Estimated by a model fitted to DFT

## monoclinic Ga2O3, pair made of a chromium interstitial and interstitial oxygen (Cr(i)–O(i))
ML-predicted HSE06 hybrid DFT results
Eb for (Cr(i)-O(i))^••• from Cr(i)^•• + O(i)^• (positive means attraction): 0.19 eV

## θ-Al2O3, pair made of a lanthanum-for-aluminum substitution and a lithium-for-aluminum substitution (LaAl–LiAl)
surrogate HSE06 hybrid DFT results
Eb for Fermi energy at mid-gap (positive means attraction): 0.28 eV

## zinc-blende AlAs, pair made of a potassium interstitial and a manganese interstitial (K(i)–Mn(i))
surrogate HSE06 hybrid DFT results
Eb for neutral pair from neutral constituents (positive means attraction): 0.23 eV

## wurtzite AlN (space group P63mc), B on Al's site next to Sb on Al's site
ML-predicted HSE06 hybrid DFT results
Eb for neutral pair from neutral constituents (positive means attraction): 0.71 eV

## α-GaN, pair made of a chlorine-for-nitrogen substitution and a manganese-for-gallium substitution (ClN–MnGa)
estimated HSE06 hybrid DFT results
Eb for neutral pair from neutral constituents (positive means attraction): 2.79 eV

## zinc-blende GaAs, pair made of a niobium-for-gallium substitution and a fluorine interstitial (Nb(Ga)–F(i))
ML-estimated HSE06 hybrid DFT results
Eb for neutral pair from neutral constituents (positive means attraction): 1.22 eV

## baddeleyite-type HfO2, pair made of a magnesium-for-hafnium substitution and a nickel-for-hafnium substitution (MgHf–NiHf)
ML-estimated HSE06 hybrid DFT results
Eb for (Mg(Hf)-Ni(Hf))′′ from Mg(Hf)′′ + Ni(Hf)^× (positive means attraction): 0.5 eV

## 4H-SiC (space group P6_3mc, #186), pair made of a fluorine-for-carbon substitution and a lutetium-for-silicon substitution (FC–LuSi)
ML-estimated HSE06 hybrid DFT results
Eb for (F(C)-Lu(Si))^•• from F(C)^••• + Lu(Si)′ (positive means attraction): 3.21 eV